Calculated results with some random noise added

{"compound": "ferroelectric orthorhombic hafnium oxide", "system": "hydrogen in an interstitial position neighboring substitutional carbon on the oxygen site", "method": "approximate DFT-HSE06", "remark": "the host may rearrange around C_O–H_i(+7); C_O–H_i(+7) may not be converged; C_O–H_i(+5) may not be converged", "transition level below conduction band (+7/+5) [eV]": 4.6}